Formula; Space group; Case; Functional; Remark; Result
Ta2K4S11; P-1, no. 2; tantalum-on-potassium antisite defect (Ta_K); ML-r2SCAN+rVV10 with HSE06 band edges; further charges may be stable; transition level ε(1+/0) measured from the VBM 1.39 eV
CdAl2Cl8; C2/m; -; ML-HSE; -; predicted VBM–CBM gap 5.50 eV
Hg2MgS3; Imm2, no. 44; gadolinium on the mercury site (Gd_Hg); ML-r2SCAN+rVV10 with HSE06 band edges; "further charges may be stable; 4f levels left out"; transition level ε(1+/0) measured from the VBM 1.53 eV
TcMoBr7; P-1, no. 2; -; ML-r2SCAN+rVV10; -; heat of formation -0.62 eV per atom
BiScTe; R-3m, no. 166; -; ML-r2SCAN+rVV10; -; heat of formation -0.86 eV per atom
Cd2SnGeP4; I-4; interstitial Fe, in the growth that favours it most; ML-r2SCAN with HSE06 band edges; further charges may be stable; formation energy (EF = Eg/2) 2.34 eV
glassy SnO2-ZnO-Ga2O3 (molar ratio 68.1:27.2:4.7); -; -; ML-r2SCAN with HSE06's shift; "a learned potential made the glass; this method failed a lab check"; predicted optical band gap (Tauc) 2.22 eV
(2-21) CdBr2F3 surface; P-1, no. 2; -; ML-r2SCAN+rVV10; -; VBM depth below vacuum 6.74 eV
TaSnNaS4; Imma, no. 74; -; ML-r²SCAN; -; bulk modulus B 47.7 GPa
Cu2BeSnSe4; I-4; -; ML-r²SCAN; -; high-frequency dielectric constant ε∞ (r2SCAN) 10.9
glassy SiO2-MgO-Al2O3-Y2O3 (molar ratio 57.5:32:9.4:1.1); -; -; ML-r²SCAN; a learned potential made the glass; predicted bandgap with tail states 4.38 eV
UCaSr2O6; P21/c, no. 14; -; ML-r2SCAN+rVV10; -; bulk modulus B 112 GPa
glassy TiO2-ZrO2-Bi2O3 (molar ratio 70.7:20.7:8.7); -; -; ML-r2SCAN+rVV10; a learned potential made the glass; dens. 5.23 g/cm3
Be2LaN2; P4/mbm, no. 127; -; ML-r2SCAN+rVV10; -; plasma frequency ωp 4.11 eV
In2Te3; R3m; neutral Te vacancy, Te-rich; ML-r²SCAN; -; E_f 1.28 eV
PbOs7Na14F51; P-4m2, no. 115; hydrogen at an interstitial site (H_i); ML-r2SCAN with HSE06 band edges; further charges may be stable; transition level ε(1+/0) measured from the VBM 1.65 eV
Mn; P4132, no. 213; dilute solid solution of aluminum; ML-r²SCAN; -; enthalpy of solution from the pure element -0.66 eV
(110) TaY2Te5 surface; Pnma, no. 62; -; ML-r2SCAN+rVV10; -; work function Φ 4.35 eV
OsCsO4; I41/a, no. 88; -; ML-r²SCAN; -; heat of formation -1.40 eV per atom
SnMg7; I4/mmm, no. 139; -; ML-r²SCAN; -; bulk modulus B 42.6 GPa
(112) TaYO4 surface; Cmcm, no. 63; from the bulk band edges; ML-r²SCAN; -; VBM depth below vacuum 7.16 eV
crystalline AgIr/ZrO2 gate stack; -; -; ML-r²SCAN; a learned potential made the glass; unrelaxed W_sep 1.10 J m-2
Na7AgSi8O28; P1, no. 1; -; ML-r²SCAN; -; bulk modulus B 56 GPa
P6/mmm LaGa2(10-11) on P63/mmc Zr(10-10), fit 3; -; -; ML-r2SCAN+rVV10; this method failed a lab check; work of separation W_sep 2.75 J m-2
C20H20Cl2CoN4O10; P-1; -; ML-r2SCAN+rVV10; -; hole effective mass mh* 21.4 m₀
Si0.09375Ge0.90625/Al0.6875Ga0.3125As0.5625P0.4375 on Si0.25Ge0.75(001); -; -; ML-HSE06 + SOC; this method failed a lab check; valence band offset of Si0.09375Ge0.90625 with respect to Al0.6875Ga0.3125As0.5625P0.4375 1.13 eV
Bi4GeS7; C2/m, no. 12; at 300 K; ML-r2SCAN+rVV10; -; phonon thermal conductivity of the isotopically pure crystal 1.10 W/mK
SnCdKCsTe4; Fdd2, no. 43; -; ML-r2SCAN+rVV10; -; shear modulus 7.4 GPa
amorphous Ge26Ta18Sb6Te50; -; -; ML-r2SCAN+D3; a learned potential made the glass; formation energy -0.25 eV per atom
C10H8F3LiN4O; P-1; -; ML-r2SCAN+rVV10; -; hole effective mass mh* 11.1 m₀
V4IrPtAu4; I-4m2; -; ML-r²SCAN; -; plasma frequency ωp 2.76 eV
TaHfBaTlO6; P-1, no. 2; -; ML-HSE; -; predicted VBM–CBM gap 3.33 eV